A machine-learned model estimated all of the following values to approximate the stated functional; they are not calculations or measurements. Some random noise has been added.

For a complex of substitutional Zr on the Si site and Ru substituting for Si at nearest-neighbour separation in SiGe (F-43m) (remark: all defects neutral), ML-estimated HSE06 gives the defect-defect binding energy as 0.50 eV.
As for the interface between W(110) and TaN(110) (rock salt structure) containing 4.9e14 atoms/cm² of Ti (remark: this method has passed no lab check, and failed one on pairs that react), the separation energy per unit area (after relaxation, impurity kept on the side that minimizes the energy) with ML-estimated r2SCAN+rVV10 comes out at 4.5 J/m².
The ML-estimated HSE06 data give the neutral complex binding energy for a pair of adjacent defects in SiGe (F-43m) comprising one Sc atom in an interstitial position and Cr occupying one Ge site as about 2.4 eV.
The pair binding energy that ML-estimated HSE06 assigns to a pair of adjacent defects in germanium comprising an extra Ag atom between lattice sites and the La-on-Ge substitution (remark: all defects neutral) is 2.10 eV.
The short answer is that the ML-estimated HSE06 stepwise interstitial binding energy for the F_i defect attached to a monovacancy with two Ga substituted in its first shell in silicon (remark: all defects neutral) is 3.0 eV.
Applied to substitutional Bi on the Si site at the Sn/Si(001) interface (remark: an idealized interface), ML-estimated r2SCAN gives the bulk-to-interface segregation energy as -1.66 eV.
The ML-estimated HSE06 prediction for the neutral complex binding energy of Ga on the Ge sublattice directly beside the Cr_i defect in SiGe, ordered as zinc blende (the real alloy is random) is 1.4 eV.
